Surrogate-model predictions for real and hypothetical materials (not first-principles results).

When a neutral V_Mg center in MnMg₃K₄F₁₂ (space group Im3̄m) (μ_Mg at the Mg-rich limit) is calculated with ML-r²SCAN+U, the E_form is 8.50 eV.

When a neutral V_N center in Rh₅NiCoGaN₂ (space group Cmc2₁) (μ_N at the N-rich limit) is calculated with ML-DFT-r2SCAN, the E_form is 0.51 eV.

When a neutral V_Mg center in MgCaAs (space group I4₁md) (μ_Mg at the Mg-rich limit) is calculated with ML-DFT-r2SCAN, the E_form is 0.06 eV.

We ran ML-DFT-r2SCAN on a neutral V_Fe center in Cu₃Fe₁₂YBa₁₂ (space group Pmm2) (μ_Fe at the Fe-rich limit) and found that its E_form is 0.34 eV.

When a neutral Au vacancy in Pt2Au (space group I4/mmm) (Au-rich) is calculated with ML-DFT-r2SCAN, the E_form is 0.73 eV.

We ran ML-DFT-r2SCAN on a neutral V_C center in MoErC₂ (space group Pnma) (μ_C at the C-rich limit) and found that its E_form is 0.25 eV.

We ran ML-r²SCAN+rVV10 on a neutral V_O center in NbCo₃Na₂O₈ (space group P6₃mc) (μ_O at the O-rich limit) and found that its E_form is 3.66 eV.

When a neutral Sc vacancy in ScSn (space group R-3m) (Sc-rich) is calculated with ML-DFT-r2SCAN, the E_form is 1.96 eV.

We ran ML-DFT-r2SCAN on a neutral V_In center in InMgZr (space group Amm2) (μ_In at the In-rich limit) and found that its E_form is 2.29 eV.

We ran ML-DFT-r2SCAN on a neutral O vacancy in Nb2MoO6 (space group P2/c) (O-rich) and found that its E_form is 5.33 eV.

We ran ML-DFT-r2SCAN on a neutral V_O center in Ir₃MnCa₄O₁₂ (space group P1̄) (μ_O at the O-rich limit) and found that its E_form is 3.31 eV.

When a neutral Ho vacancy in HoPtGa (space group Pnma) (Ho-rich) is calculated with ML-DFT-r2SCAN, the E_form is 3.55 eV.

We ran ML-HSE06+D3 on a neutral V_S center in copper(I) sulfide (Cu₂S) (space group Pnma) (μ_S at the S-rich limit) and found that its E_form is 1.99 eV.

When a neutral V_Rh center in Ir₂₄RhFe₇ (space group I4/mmm) (μ_Rh at the Rh-rich limit) is calculated with ML-DFT-r2SCAN, the E_form is 2.09 eV.

When a neutral V_S center in sodium bismuth sulfide (NaBiS₂) (space group Fd3̄m) (μ_S at the S-rich limit) is calculated with ML-r²SCAN+rVV10, the E_form is 2.58 eV.

When a neutral V_Se center in Se₂CSb (space group I4̄2d) (μ_Se at the Se-rich limit) is calculated with ML-DFT-r2SCAN, the E_form is 0.55 eV.